Estimates from a network trained on simulations for known or invented materials

When Ag3Al4Hg8NaO16 (I-42m, No. 121) is calculated with ML-HSE06 with spin-orbit coupling where it matters, over all directions, the average electron effective mass is 0.4 m0.